Surrogate-model predictions (not first-principles results).

With ML-r2SCAN+U, we obtain for the magnesium tin vanadium fluoride MgSnVF6 in P42nm, #102 a vibrational Helmholtz free energy at 1000 K of -303 meV/atom.
Calculations on TlBiP2H4O8 in P21/c, #14 with ML-r2SCAN shifted to the HSE06 gap yield a birefringence in the long-wavelength limit of 0.0214.